Machine-learning estimates for materials that may not exist (not first-principles results)

When the (100) surface of Cu2CdSnO2Se2 (space group C2) is calculated with ML-r²SCAN+rVV10, the surface energy is 0.51 J m-2.
When a (100)-oriented surface of Ce₂CuSbS₅ (space group Ima2) is calculated with ML-r2SCAN, the surface energy is 0.56 J m-2.
When the (11-20) surface of CdIn4P4Te (space group R3m) is calculated with ML-r2SCAN, the surface energy is 0.56 J m-2.
We ran ML-r2SCAN on a (100)-oriented surface of Sc₅Mo₇N₁₄ (space group Cmcm) and found that its surface energy is 2.51 J m-2.